ML-r2SCAN gives Sr2InSbO6 (space group C2/m) a predicted Eg of 2.54 eV.